Properties predicted by machine learning (not simulated directly)

ML-r2SCAN with HSE06 band edges predicts that the BeTe(110)–WRh$_{3}$ interface (remark: this method failed a lab check) has a Schottky barrier height for electrons of 1.82 eV.
ML-r2SCAN with HSE06 band edges gives Ta5Si3 on AlGaSb2(001) (remark: this method failed a lab check) a Schottky barrier height for electrons of 0.53 eV.